Estimates, from a fitted model

Columns: ML-estimated volume per atom [Å³]; ML-estimated highest phonon frequency ω_max [cm-1]; ML-estimated shear modulus [GPa]; ML-estimated formation enthalpy [eV per atom]
YbMn₀.₂₅Fe₀.₇₅O₃ | 11.31 656 71 -2.8
K2BeC4N4 | 20.4 2152 4.41 -0.24
H1 Tl1 | 19.06 966 7.6 0.23
C₈H₁₀CdK₂O₂ | 11.53 3228 6.5 -0.29
Y1 Zr1 | 27.8 154 28.8 -0.08
CdH8C6N1.28Si0.72Cl2 [P21/m] | 12.83 3178 5.3 -0.23
H3 Ni3 O11 P1 Se2 | 10.74 1925 38.6 -1.3
GdH₆C₃O₉ | 10.43 3009 15.8 -1.5